Estimated by a model fitted to DFT

Compound, Functional, Remark, W_sep [J/m²]
Fm-3m K2S(110) on Pbca HfO2(010), surrogate r2SCAN+rVV10, -, 0.87
CaF2(111) covered by Ga(010), surrogate r2SCAN+rVV10, this method failed a lab check: a work of adhesion's change between two substrates, 0.31
hexagonal MoTe2(0001) covered by Pt3Si(11-1), surrogate r2SCAN+rVV10, this method failed a lab check: work of separation, 1.02
Ni3N(10-11) covered by TiRe(110), surrogate r2SCAN+rVV10, -, 4.85
I4/mcm Nb5Ge3(110) on P213 PtAl(100), surrogate r2SCAN+rVV10, -, 3.3
I4/mcm Ta2Si(101) on R-3m NaHoS2(10-14), surrogate r2SCAN+rVV10, this method failed a lab check: work of separation, 1.37
Pm-3m BaZrO3(110) on Pm-3m ScF3(110), surrogate r2SCAN+rVV10, -, 2.43
NbB(111) covered by Al(001), surrogate r2SCAN+rVV10, "this method has passed no lab check, and failed one on pairs that react", 3.49
Cmcm BaPdS2(110) on Cmc21 SrBi2Ta2O9(110), surrogate r2SCAN+rVV10, -, 0.88
Ni(111) covered by Pd2Si(0001), surrogate r2SCAN+rVV10, -, 3.76
RbErO2(0001) covered by Te(10-10), surrogate r2SCAN+rVV10, -, 0.39
SrBi2O4(100) covered by Sr3BiN(110), surrogate r2SCAN+rVV10, -, 0.54
P-3m1 HfTe2(0001) on Pnma BeAl2O4(100), surrogate r2SCAN+rVV10, this method failed a lab check: work of separation, 0.47
LuTaO4(11-1) covered by TaTe4(100), surrogate r2SCAN+rVV10, this method failed a lab check: work of separation, 0.35
LuTaO4(11-1) covered by SnO2(101), surrogate r2SCAN+rVV10, -, 1.46
InGaAs2(100) [zincblende (110)] covered by tetragonal GeO2(110), surrogate r2SCAN+rVV10, -, 0.69
NiSb(10-10) covered by NbAs(001), surrogate r2SCAN+rVV10, -, 2.66
Pm-3m TaIr3(100) on C2/m Sc2Si2O7(110), surrogate r2SCAN+rVV10, this method failed a lab check: work of separation, 1.84
SrTiO3(100) covered by hexagonal CuAlO2(10-10), surrogate r2SCAN+rVV10, -, 0.93
YB4(100) covered by Cd(0001), surrogate r2SCAN+rVV10, -, 1.72
InGaN2(100) [wurtzite (11-20)] covered by MoN(10-10), surrogate r2SCAN+rVV10, this method failed a lab check: work of separation, 2.5
Ca-terminated CaTiO3(010) covered by Co(0001), surrogate r2SCAN+rVV10, this method failed a lab check: a work of adhesion's change between two substrates, 1.17
P-6m2 NbN(10-10) on R-3m CuAlO2(11-20), surrogate r2SCAN+rVV10, this method failed a lab check: work of separation, 1.11
Bi12SiO20(110) covered by YbHg(110), surrogate r2SCAN+rVV10, this method failed a lab check: work of separation, 2.26